A fitted model's guesses for real and hypothetical materials (not first-principles results):

compound	space group	case	functional	remark	result
amorphous In₀.₃₉Ga₀.₂₆Sn₀.₁₉Si₀.₁₆Ox	-	-	ML-r2SCAN+rVV10	a learned potential made the glass	energy of formation ΔE_f -2.03 eV per atom
germanium (Ge)	#194	isolated Ag impurity	ML-DFT (r2SCAN)	-	solution energy referenced to the solute's elemental chemical potential 1.63 eV
interface between Ta3Pt and a-ZrO2	-	-	ML-DFT (r2SCAN)	a learned potential made the glass	unrelaxed interfacial separation energy per unit area 3.63 J/m²
Fe5Ru6Ga	#65	-	ML-DFT (r2SCAN)	-	intraband plasma frequency 3.13 eV